Surrogate-model predictions

The vacancy–Y complex (VO–YMg) in MgO (magnesia) (Fm3̄m) was studied in ML-HSE06 (remark: shallow levels aren't counted), where its (1+/2+) charge transition level above the VBM equals 3.1 eV.